Estimates for ideal, clean interfaces

When the LaSe(100)/Ca(100) interface is calculated with ML-predicted r²SCAN+rVV10, the work of separation per unit area is 0.75 J/m².